Machine-learning estimates for real and hypothetical materials (not simulated directly)

At the ML-r2SCAN level, Bi1 Cr2 F1 N1 (space group I-4m2, No. 119) shows an A_U of 2.03.